Surrogate-model predictions

formula & theory & work of interfacial separation [J m-2] \\
\hline
I-42d CuInTe2(110)/I-42d AgGaTe2(110) interface & ML-r2SCAN+rVV10 & 0.9 \\